Calculated results with some random noise added

We ran approximate HSE06 on a nearest-neighbor Hf_Si–P_Si pair in low quartz (SiO2) (remark: Hf_Si–P_Si(-1) has rearranged away from the named sites; the host may rearrange around Hf_Si–P_Si(-1)) and found that its Eb (energy cost of separating the pair) for (Hf_Si-P_Si) (q = -1) formed from Hf_Si (q = 0) + P_Si (q = -1) is 1.03 eV.

We ran approximate r2SCAN on diffusion of the Sn_Ga-V_Ga complex in GaAs (q=-2) and found that its energy barrier for three-dimensional migration is 2.54 eV.

We ran approximate r2SCAN on Ru migration by the interstitial mechanism in SrTiO3 (I4/mcm) (tetragonal, charge +4, unpaired electrons: 2) (remark: The search reached its limit of time before it had tried every likely hop, so a lower path is likelier than usual; The test that the top is a first-order saddle didn't settle) and found that its energy barrier for three-dimensional migration is 0.79 eV.

When Mg on Ga's site next to N on O's site in β-Ga2O3 (C2/m) is calculated with approximate HSE06, the Eb (energy cost of separating the pair) for (Mg_Ga-N_O) (q = -2) formed from Mg_Ga (q = -1) + N_O (q = -1) is -0.83 eV.

We ran approximate HSE06 on Al on Si's site next to B on C's site in 3C-SiC (F-43m) (remark: at or just beyond a band edge in HSE06) and found that its transition level ε(+1/0) measured from the VBM is -0.34 eV.

When a nearest-neighbor Ga_Sn–H_i pair in rutile SnO2 (P4_2/mnm) is calculated with approximate HSE06, the transition level ε(+1/0) measured from the VBM is 0.21 eV.

We ran approximate HSE06 on a nearest-neighbor Sb_Si–Te_Si pair in Si and found that its Eb (energy cost of separating the pair) for (Sb_Si-Te_Si) (q = +2) formed from Sb_Si (q = +1) + Te_Si (q = +1) is -0.64 eV.

We ran approximate r2SCAN on Ru migration by the interstitial mechanism in La2O3 (P-3m1) (hexagonal, charge +1, unpaired electrons: 1) and found that its energy barrier for migration within the (0 0 1) plane is 1.68 eV.

When a nearest-neighbor Mg_Ga–V_P pair in GaP is calculated with approximate HSE06 (remark: v_P can rearrange into a lower defect), the Eb (energy cost of separating the pair) for (Mg_Ga-V_P) (q = -3) formed from Mg_Ga (q = -1) + V_P (q = -2) is 0.29 eV.

When a nearest-neighbor N_O–P_Si pair in hafnon (HfSiO4) is calculated with approximate HSE06, the transition level ε(+2/+1) measured from the VBM is 1.47 eV.

We ran approximate HSE06 on vanadium hopping between interstitial positions in InP (q=+3, unpaired electrons: 2) (remark: The program warned of excitonic_instability at the lowest form or on the highest hop, so an electronic state may not be the lowest) and found that its energy barrier for three-dimensional migration is 1.47 eV.

We ran approximate HSE06 on Sb hopping between interstitial positions in Si3N4 (P6_3/m) (β-phase, q=-1) and found that its ΔEm ([0 0 1] direction) is 0.28 eV.

When a nearest-neighbor Hf_Al–La_Al pair in α-Al2O3 is calculated with approximate HSE06, the transition level ε(+1/0) measured from the VBM is 6.84 eV.

We ran approximate HSE06 on a nearest-neighbor Li_Zn–Si_Zn pair in ZnO (remark: a level of Li_Zn(0) may be missing; Li_Zn probably holds its hole too weakly here) and found that its Eb (energy cost of separating the pair) for neutral pair from neutral constituents is 3.76 eV.

When a nearest-neighbor Zr_Hf–V_Hf pair in monoclinic HfO2 (P2_1/c) is calculated with approximate HSE06 (remark: the host may rearrange around Zr_Hf–v_Hf(+1); a lower state of Zr_Hf–v_Hf(+1) may be missing; v_Hf(+1) can rearrange into a lower defect; the host may rearrange around v_Hf(+1); a lower state of v_Hf(+1) may be missing), the Eb (energy cost of separating the pair) for Fermi level at the host's own trapped hole's level is 0.09 eV.

When a nearest-neighbor Be_C–Ge_C pair in C (Fd-3m) is calculated with approximate HSE06, the Eb (energy cost of separating the pair) for (Be_C-Ge_C) (q = 0) formed from Be_C (q = 0) + Ge_C (q = 0) is 3.14 eV.